Y8SnP3Se2S2 in R-3m
functional: ML-r2SCAN
permittivity at 633 nm (ε1): 2.7

LaMgAg in Pnma
functional: ML-r2SCAN
permittivity at 633 nm (ε1): -9.5